Estimated by a model fitted to DFT

compound & functional & remark & result \\
\hline
LiPd(0001)/RbAlF₄(100) & surrogate r²SCAN+rVV10 & this method failed a lab check: work of separation & work per unit area to separate the interface into two free surfaces 0.7 J/m2 \\
Ir(001) on CoSi2(111) (fluorite structure) & surrogate r²SCAN+rVV10 & this method has passed no lab check, and failed one on pairs that react & reversible work per unit area to separate the interface into two free surfaces 4.92 J/m2 \\
Co(0001)/orthorhombic perovskite-structured SrSnO₃(001) interface & surrogate r²SCAN+rVV10 & this method failed a lab check: a work of adhesion's change between two substrates & reversible work per unit area to separate the interface into two free surfaces 2.16 J/m2 \\
Pd(111)/MnP-structured NiGe(111) interface & surrogate r²SCAN+rVV10 & this method has passed no lab check, and failed one on pairs that react & reversible work per unit area to separate the interface into two free surfaces 3.8 J/m2 \\
Pb(111) on TaB(111) (CrB structure) & surrogate r²SCAN+rVV10 & this method has passed no lab check, and failed one on pairs that react & reversible work per unit area to separate the interface into two free surfaces 1.92 J/m2 \\
Hf₅Ge₃(101̄0)/Ta(100) & surrogate r²SCAN+rVV10 & - & work per unit area to separate the interface into two free surfaces 4.35 J/m2 \\
Cu₃Al(001)/BaAg₅(0001) & surrogate r²SCAN+rVV10 & - & work per unit area to separate the interface into two free surfaces 2.21 J/m2 \\
PtGe(011)/Co₂Si(100) & surrogate r²SCAN+rVV10 & - & work per unit area to separate the interface into two free surfaces 3.28 J/m2 \\
P6/mmm BaAg5(10-10) on Pnma Mg2SiO4(100) & surrogate r²SCAN+rVV10 & this method failed a lab check: work of separation & work per unit area to separate the interface into two free surfaces 1.51 J/m2 \\
Lu₂O₃(100)/BaBr₂(100) & surrogate r²SCAN+rVV10 & - & work per unit area to separate the interface into two free surfaces 1.06 J/m2 \\
Pm-3n V3Si(111) on Pm-3m HfIr3(111) & surrogate r²SCAN+rVV10 & - & work per unit area to separate the interface into two free surfaces 4.9 J/m2 \\
IrO₂(101)/ScPt(110) & surrogate r²SCAN+rVV10 & - & work per unit area to separate the interface into two free surfaces 4.03 J/m2 \\
YNi₂(111)/HfSe₂(0001) & surrogate r²SCAN+rVV10 & this method failed a lab check: work of separation & work per unit area to separate the interface into two free surfaces 1.68 J/m2 \\
WSi₂(001)/ZnSe₂(100) & surrogate r²SCAN+rVV10 & this method failed a lab check: work of separation & work per unit area to separate the interface into two free surfaces 1.38 J/m2 \\
La(001)/ζ-Fe2N-structured W₂C(111) interface & surrogate r²SCAN+rVV10 & this method has passed no lab check, and failed one on pairs that react & reversible work per unit area to separate the interface into two free surfaces 3.13 J/m2 \\
Na₂PtO₂(001)/Li₂PdO₂(001) & surrogate r²SCAN+rVV10 & - & work per unit area to separate the interface into two free surfaces 1.31 J/m2 \\